Estimates for ideal, clean interfaces

Compound & Functional & Remark & Work of separation [J m⁻²] \\
\hline
rock-salt LiF(100)/cubic YNiBi(100) interface & ML-predicted r²SCAN+rVV10 & - & 0.45 \\
P-31c Ti6O(10-10) on P4/nmm BaHCl(001) & ML-predicted r²SCAN+rVV10 & this method failed a lab check: work of separation & 0.82 \\
F-43m GaAs(110) on Pm-3m KMgF3(100) & ML-predicted r²SCAN+rVV10 & - & 0.33 \\
Ce(111) on NbC(001) & ML-predicted r²SCAN+rVV10 & this method has passed no lab check, and failed one on pairs that react & 2.5 \\
bcc Nb(111)/hexagonal LaGa2(10-11) interface & ML-predicted r²SCAN+rVV10 & - & 2.84 \\
tetragonal Zr2Si(101)/tetragonal Hf2Ge(101) interface & ML-predicted r²SCAN+rVV10 & - & 3.85 \\
tetragonal TiGa3(112)/bcc K(100) interface & ML-predicted r²SCAN+rVV10 & - & 0.86 \\
orthorhombic RuB2(110)/CsCl-type PrCd(110) interface & ML-predicted r²SCAN+rVV10 & - & 3.22 \\
cubic ThN(100)/β-Mo2N(001) interface & ML-predicted r²SCAN+rVV10 & - & 2.4 \\
Fd-3m C(100) on R-3m TlSbTe2(10-14) & ML-predicted r²SCAN+rVV10 & - & 1.9 \\
hexagonal Zr3Al3C5(0001)/tetragonal AgAlS2(101) interface & ML-predicted r²SCAN+rVV10 & this method failed a lab check: work of separation & 1.74 \\
trigonal Ti2O(10-10)/chalcopyrite AgAlTe2(101) interface & ML-predicted r²SCAN+rVV10 & this method failed a lab check: work of separation & 2.46 \\
rhombohedral PdCoO2(01-12)/orthorhombic LaYO3(001) interface & ML-predicted r²SCAN+rVV10 & this method failed a lab check: work of separation & 1.73 \\
F-43m ZnS(100) on I4/mmm Ba4Sb2O(001) & ML-predicted r²SCAN+rVV10 & - & 1.56 \\
cubic LaRh2(100)/tetragonal MoSi2(110) interface & ML-predicted r²SCAN+rVV10 & - & 3.52 \\
orthorhombic Cs2Se3(110)/orthorhombic RuGa2(001) interface & ML-predicted r²SCAN+rVV10 & - & 0.9 \\